Among its properties, VInS₂O₈ has an ML-estimated linear coefficient of thermal expansion of 21.1 10⁻⁶ K⁻¹.

Among its properties, Hf2ZrSe has an ML-estimated linear coefficient of thermal expansion of 12.7 10⁻⁶ K⁻¹.